Estimates, from a fitted model

Columns: ML-estimated band gap energy [eV]; ML-estimated volume per atom [Å³ per atom]; ML-estimated shear modulus [GPa]; ML-estimated formation energy [eV per atom]; ML-estimated highest zone-centre phonon frequency [THz]
Sr3Bi1.06P0.194N0.776O0.05 = 0.87, 29.6, 33, -1.1, 9.16
Au$_3$Ni$_5$O$_9$Cl = 1.83, 12.24, 46, -0.77, 20.3
La4Fe(InS5)2 = 1.45, 23.3, 26, -1.8, 10.8
Cd2Si3Ge3Te11 = 0.90, 30.2, 14, -0.23, 12.2
CSb$_3$N$_4$Cl$_7$ = 3.47, 24.0, 6.6, -0.28, 45.6
As0.78P0.22 = 0.38, 21.7, 24, -0.01, 11.2
LiF$_{0.95}$H$_{0.05}$ = 12.21, 8.19, 47, -3.1, 13.9
Sn$_3$IO$_5$F = 2.73, 16.56, 34, -1.8, 24.1
Sn$_3$Br$_8$ = 3.15, 32.6, 7.1, -0.8, 5.94
Tm$_2$RbSbO$_7$ = 4.46, 14.24, 65, -2.9, 23.8
Er$_{0.36}$Lu$_{0.64}$VO$_4$ = 3.65, 13.01, 54, -3.1, 27.2
HgAl$_2$Na$_2$Ge$_2$Se$_9$ = 2.45, 26.3, 13, -0.77, 11.9
Bi$_{1.99}$Y$_{0.01}$Te$_3$ = 0.18, 33.8, 18, -0.17, 4.06
La6Mn2I4N3Cl9 = 3.41, 26.5, 18, -2.2, 15.2
Ca3Si0.54Ge0.46O (space group Imma) = 0.81, 21.2, 43, -1.7, 12.3
GeIn0.08P0.92 = 1.13, 21.1, 34, -0.10, 10.9